Surrogate-model predictions for real and hypothetical materials (not first-principles results):

Ta4AuC2P [P-6m2] by ML-DFT-r2SCAN -> B0 238 GPa
La2Y2Ga7Ni6 [P-1] by ML-DFT-r2SCAN -> formation energy from the elements -0.60 eV per atom
intermetallic Ba₃Mg₄Sn₄ [Immm], neutral Ba-site vacancy (V_Ba), at the Ba-rich extreme by ML-DFT-r2SCAN -> defect formation enthalpy ΔHf 2.56 eV
1L phosphorene on a Sn(101) electrode by ML-r²SCAN+rVV10 with HSE06 band edges (remark: this method failed a lab check) -> n-type Schottky barrier 0.46 eV
FrTl₂TaS₄ (francium thallium tantalum sulfide) [I4̄2m] by ML-r²SCAN+rVV10 -> hole mass 1.02 m0
PuBa₂PoO₆ [P1̄] by ML-r²SCAN+U and HSE06 -> static dielectric constant ε0 36.7
R-3m RbDyS2(10-14) on P4/nmm LiOH(001) by ML-r²SCAN+rVV10 with HSE06 band edges (remark: 4f levels left out) -> valence band discontinuity ΔEv (positive if higher in RbDyS₂) 2.43 eV
Ba₂Ta₂O₇ (barium tantalum oxide) [Cmcm], interstitial H atom (Hᵢ) by an ML model of the study of a defect (r²SCAN, against HSE06's band edges, with one trapped carrier's self-interaction removed) (remark: further charges may be stable) -> E_form (mid-gap Fermi level, growth conditions favoring the defect) -0.34 eV
fcc Pt(100) on cubic PrN(100) by ML-r²SCAN+rVV10 (remark: this method failed a lab check) -> ideal work of separation (W_sep) 2.73 J/m2
Pd₆Y₂SiAs [R3̄m] by ML-DFT-r2SCAN -> plasma energy 3.18 eV
amorphous Mg74Hf22B4 oxynitride with 43% N by ML-r²SCAN+rVV10 (remark: a learned potential made the glass) -> Young's modulus 133 GPa
Fe₂CoSe (iron cobalt selenide) [F4̄3m] by ML-DFT-r2SCAN -> B0 109 GPa
Mo₅₃B₃₁W₁₆ metallic glass by ML-DFT-r2SCAN (remark: a learned potential made the glass) -> formation energy per atom 0.03 eV per atom
Cu₃Ca₁₁Ge₂As₃Se₁₀ [P1̄] by ML-r²SCAN+rVV10 -> electron effective mass m* 0.45 m0
HfScN2 [P4/mmm] by ML-DFT-r2SCAN (remark: without LO-TO splitting) -> highest Γ-point phonon frequency 556 cm⁻¹
Li₂Ge₆O₁₃ [C2/m], Ge-site N (N_Ge), Δμ at the growth limit of lowest defect ΔHf by ML-r²SCAN with HSE06 band edges (remark: further charges may be stable) -> midgap formation energy 5.54 eV